NaI(110) (Fm-3m)/InGaSb₂(100) (P-4m2) [zincblende (110)]
functional: ML-r2SCAN+rVV10 with HSE06 band edges
valence-band edge of NaI above that of InGaSb₂: -2.48 eV

P-43m Cu3TaSe4(110) on P63/mmc WSe2(0001)
functional: ML-r2SCAN+rVV10 with HSE06 band edges
valence-band edge of Cu₃TaSe₄ above that of WSe₂: 0.34 eV

Fm-3m HgF2(100) on P21 Te2O5(100)
functional: ML-r2SCAN+rVV10 with HSE06 band edges
valence-band edge of HgF₂ above that of Te₂O₅: -0.14 eV

TiO₂(112) (I4₁/amd)/InSb(111)A (F-43m)
functional: ML-r2SCAN+rVV10 with HSE06 band edges
valence-band edge of TiO₂ above that of InSb: -3.49 eV

Ba₅Sb₄(001) (Cmce)/BaTe(100) (Fm-3m)
functional: ML-r2SCAN+rVV10 with HSE06 band edges
valence-band edge of Ba₅Sb₄ above that of BaTe: 1.37 eV

Bi₂S₃(100) (Pnma)/GaAs(110) (F-43m)
functional: ML-r2SCAN+rVV10 with HSE06 band edges
valence-band edge of Bi₂S₃ above that of GaAs: -1.58 eV

GaS(0001) (P6₃/mmc)/CaO(100) (Fm-3m)
functional: ML-r2SCAN+rVV10 with HSE06 band edges
valence-band edge of GaS above that of CaO: -0.68 eV

R-3m BaGeF6(11-20) on R-3m LiRhO2(0001)
functional: ML-r2SCAN+rVV10 with HSE06 band edges
valence-band edge of BaGeF₆ above that of LiRhO₂: -5.94 eV

R-3c AlF3(10-11) on R-3m RbLaO2(0001)
functional: ML-r2SCAN+rVV10 with HSE06 band edges
valence-band edge of AlF₃ above that of RbLaO₂: -7.25 eV

BaSnF₆(11-20) (R-3)/GaAs(111)B (F-43m)
functional: ML-r2SCAN+rVV10 with HSE06 band edges
valence-band edge of BaSnF₆ above that of GaAs: -6.62 eV

MoTe₂(0001) (P6₃/mmc)/RbLuO₂(0001) (R-3m)
functional: ML-r2SCAN+rVV10 with HSE06 band edges
valence-band edge of MoTe₂ above that of RbLuO₂: -0.20 eV

InGaSb₂(100) (P-4m2) [zincblende (110)]/CuInSe₂(110) (I-42d)
functional: ML-r2SCAN+rVV10 with HSE06 band edges
valence-band edge of InGaSb₂ above that of CuInSe₂: 0.67 eV

Li₂PdO₂(001) (Immm)/BaTe₂(101) (I4/mcm)
functional: ML-r2SCAN+rVV10 with HSE06 band edges
valence-band edge of Li₂PdO₂ above that of BaTe₂: -1.57 eV

Na₂S₅(110) (Pnma)/AlInP₂(100) (P-4m2) [zincblende (110)], coincidence cell 4
functional: ML-r2SCAN+rVV10 with HSE06 band edges
valence-band edge of Na₂S₅ above that of AlInP₂: -0.56 eV

Ar(111) (Fm-3m)/TaON(100) (P2₁/c)
functional: ML-r2SCAN+rVV10 with HSE06 band edges
valence-band edge of Ar above that of TaON: -3.43 eV

P-3m1 ZrSe2(0001) on P31c Si3N4(10-10)
functional: ML-r2SCAN+rVV10 with HSE06 band edges
valence-band edge of ZrSe₂ above that of Si₃N₄: 0.57 eV